ML-DFT (r2SCAN) gives amorphous Ti53B31Bi16 (remark: a learned potential made the glass) an energy of formation from the elements of -0.29 eV per atom.